Estimated by a model fitted to DFT

| Formula | Symmetry | System | Theory | Remark | Result |
|---|---|---|---|---|---|
| HfO2 | Pca21 | Re on Hf's site next to interstitial Na | ML-predicted HSE06 | - | binding energy for Fermi energy at the conduction band edge (positive means attraction) 0.86 eV |
| diamond-cubic carbon | #227 | V_C-mediated As_C diffusion, -1 charge state | ML-estimated r2SCAN | - | migration barrier 8.26 eV |
| 4H-SiC | P63mc | Ge on Si's site next to Se on Si's site | ML-estimated HSE06 | - | binding energy for Fermi energy at the valence band edge (positive means attraction) -0.02 eV |
| monoclinic gallium sesquioxide | - | pair made of the lithium interstitial and a silicon-on-gallium substitution | ML-estimated HSE06 | - | binding energy for Fermi level at the host's own trapped hole's level (positive means attraction) -0.36 eV |
| HfZrO4 | Pc | W on Hf's site next to a vacancy of Hf, an ordered alloy | ML-HSE06 | shallow levels aren't counted | trap level Et − Ev (5-/7-) 5.46 eV |
| elemental silicon (Si) | - | pair made of the vanadium interstitial and the copper interstitial | ML-predicted HSE06 | - | binding energy for Fermi energy at the valence band edge (positive means attraction) -0.34 eV |
| rutile (titanium(IV) oxide) | - | pair made of a hafnium-on-titanium substitution and an aluminum-on-titanium substitution | estimated HSE06 | shallow levels aren't counted | trap level Et − Ev (1+/0) 0.35 eV |
| zinc-blende ZnS | F-43m | Al on Zn's site next to interstitial F | ML-predicted HSE06 | - | binding energy for (Al_Zn-F_i) (q = 0) from Al_Zn (q = +1) + F_i (q = -1) (positive means attraction) 0.74 eV |
| CuAu-type InGaAs2 | - | pair made of the chromium interstitial and a carbon-on-arsenic substitution, an ordered alloy | ML-predicted HSE06 | - | binding energy for neutral pair from neutral constituents (positive means attraction) 1.22 eV |
| zinc telluride (ZnTe) | - | V_Te-mediated F_Te diffusion, -1 charge state | estimated r2SCAN | - | migration barrier 2.08 eV |
| alpha-quartz silicon(IV) oxide | #154 | pair made of a tin-on-silicon substitution and a calcium-on-silicon substitution | surrogate HSE06 | - | binding energy for (Ca_Si-Sn_Si) (q = -2) from Ca_Si (q = -2) + Sn_Si (q = 0) (positive means attraction) 0.02 eV |
| bixbyite diindium trioxide | #206 | pair made of the sodium interstitial and a nitrogen-on-oxygen substitution | ML-estimated HSE06 | - | binding energy for (N_O-Na_i) (q = 0) from N_O (q = -1) + Na_i (q = +1) (positive means attraction) 0.49 eV |
| beta-trisilicon tetranitride | - | pair made of the manganese interstitial and a zirconium-on-silicon substitution | ML-predicted HSE06 | - | binding energy for (Zr_Si-Mn_i) (q = +2) from Zr_Si (q = 0) + Mn_i (q = +2) (positive means attraction) 0.47 eV |
| α-aluminum(III) oxide | #167 | pair made of an oxygen vacancy and an arsenic-on-oxygen substitution | surrogate HSE06 | - | binding energy for (As_O-V_O) (q = 0) from As_O (q = -1) + V_O (q = +1) (positive means attraction) 1.74 eV |
| magnesium monoxide (MgO) | - | pair made of the fluorine interstitial and the chlorine interstitial | surrogate HSE06 | shallow levels aren't counted | trap level Et − Ev (0/1-) 3.85 eV |
| fluorite-type cobalt disilicide | #225 | V_Si-mediated I_Si diffusion | ML-r2SCAN | - | migration barrier 2.18 eV |
| gallium monoarsenide (GaAs) | - | pair made of an yttrium-on-gallium substitution and an arsenic-on-gallium antisite defect | ML-predicted HSE06 | - | binding energy for (As_Ga-Y_Ga) (q = +1) from As_Ga (q = +1) + Y_Ga (q = 0) (positive means attraction) 0.1 eV |
| zinc-blende SiGe | - | pair made of a silicon vacancy and a tin-on-silicon substitution, an ordered alloy | ML-predicted HSE06 | - | binding energy for neutral pair from neutral constituents (positive means attraction) 0.28 eV |
| wurtzite GaN | P63mc | P on Ga's site next to Te on N's site | ML-HSE06 | - | binding energy for neutral pair from neutral constituents (positive means attraction) 1.17 eV |
| aluminium nitride (AlN) | - | migration of the chromium interstitial, +1 charge state | surrogate r2SCAN | - | migration barrier 1.81 eV |
| nickel (Ni) | - | V_Ni-mediated Pt_Ni diffusion | estimated r2SCAN | - | migration barrier 1.42 eV |
| molybdenite (moly disulfide) | #194 | pair made of a carbon-on-sulfur substitution and a beryllium-on-molybdenum substitution | ML-predicted HSE06 | - | binding energy for (Be_Mo-C_S) (q = 0) from Be_Mo (q = 0) + C_S (q = 0) (positive means attraction) 1.4 eV |
| rhombohedral lithium metatantalate | #161 | V_O-mediated S_O diffusion, neutral | surrogate r2SCAN | - | migration barrier 3.82 eV |
| Cu2O | Pn-3m | Fe on Cu's site next to Na on Cu's site | surrogate HSE06 | - | binding energy for (Fe_Cu-Na_Cu) (q = +1) from Fe_Cu (q = +1) + Na_Cu (q = 0) (positive means attraction) 0.27 eV |
| zircon (ZrSiO4) | - | pair made of a zirconium vacancy and a hafnium-on-zirconium substitution | ML-HSE06 | - | binding energy for (Hf_Zr-V_Zr) (q = +2) from Hf_Zr (q = +1) + V_Zr (q = +1) (positive means attraction) -0.04 eV |
| ZrO2 | P21/c | Se migration by the vacancy mechanism, monoclinic, on O's site, paired with a vacancy of O, charge 0 | surrogate HSE06 | - | migration barrier 2.91 eV |
| argutite (germanium(IV) oxide) | - | pair made of the manganese interstitial and an arsenic-on-germanium substitution | surrogate HSE06 | shallow levels aren't counted | trap level Et − Ev (0/1-) 3.62 eV |
| indium gallium zinc oxide (InGaZnO4) | #10 | pair made of a scandium-on-gallium substitution and an aluminum-on-gallium substitution, an ordered alloy | surrogate HSE06 | - | binding energy for (Al_Ga-Sc_Ga) (q = 0) from Al_Ga (q = 0) + Sc_Ga (q = 0) (positive means attraction) 0.04 eV |
| orthorhombic yttrium(III) fluoride | #62 | migration of the platinum interstitial, +2 charge state | ML-estimated r2SCAN | - | migration barrier 1.96 eV |
| hexagonal lanthanum sesquioxide | - | pair made of a silicon-on-lanthanum substitution and a carbon-on-oxygen substitution | estimated HSE06 | - | binding energy for (C_O-Si_La) (q = +1) from C_O (q = 0) + Si_La (q = +1) (positive means attraction) 1.54 eV |
| germanium (Ge) | - | pair made of the beryllium interstitial and a substitutional potassium atom | surrogate HSE06 | shallow levels aren't counted | trap level Et − Ev (1+/0) 0.22 eV |